Estimated by a model fitted to DFT

| formula | functional | remark | work of separation [J/m²] |
|---|---|---|---|
| cubic HfRu(100)/hexagonal ZnS(10-10) interface | ML-estimated r2SCAN+rVV10 | this method failed a lab check: work of separation | 2.15 |
| cubic AuZn(111)/cubic NaCl(110) interface | ML-estimated r2SCAN+rVV10 | this method failed a lab check: work of separation | 0.46 |
| Pb(111)–ZnGa2O4(001) (spinel structure) interface | ML-estimated r2SCAN+rVV10 | this method failed a lab check: a work of adhesion's change between two substrates | 0.83 |
| monoclinic LuNbO4(110)/orthorhombic SrSi6N8(110) interface | ML-estimated r2SCAN+rVV10 | - | 3.64 |
| tetragonal CoPt(101)/α-Ta(100) interface | ML-estimated r2SCAN+rVV10 | - | 4.75 |
| R-3m RbNdSe2(0001) on F-43m GaSb(111)A | ML-estimated r2SCAN+rVV10 | - | 0.33 |
| face-centered cubic Ni(111)/trigonal AlPO4(0001) interface | ML-estimated r2SCAN+rVV10 | this method failed a lab check: work of separation | 1.63 |
| orthorhombic MgB7(011)/tetragonal Ba2PbO4(110) interface | ML-estimated r2SCAN+rVV10 | - | 2.87 |
| orthorhombic YAlO3(001)/perovskite NdGaO3(100) interface | ML-estimated r2SCAN+rVV10 | - | 3.41 |
| P6/mmm YB2(10-11) on P63/mmc BaAgP(10-10) | ML-estimated r2SCAN+rVV10 | this method failed a lab check: work of separation | 1.15 |
| P4/nmm TaMoN(001) on P4/nmm LiOH(001) | ML-estimated r2SCAN+rVV10 | this method failed a lab check: work of separation | 0.62 |
| rhombohedral Ni3S2(10-11)/tetragonal Ca4As2O(001) interface | ML-estimated r2SCAN+rVV10 | this method failed a lab check: work of separation | 1.15 |
| Fm-3m Al(111) on P-3m1 Ti2O(10-10) | ML-estimated r2SCAN+rVV10 | - | 3.92 |
| tetragonal Ba2TiSi2O8(100)/tetragonal GeO2(101) interface | ML-estimated r2SCAN+rVV10 | - | 1.15 |
| orthorhombic SrHfO3(010)/tetragonal BaTe3(001) interface | ML-estimated r2SCAN+rVV10 | - | 0.46 |
| P21/c MoO2(10-1) on P-421m AgYTe2(100) | ML-estimated r2SCAN+rVV10 | this method failed a lab check: work of separation | 1.04 |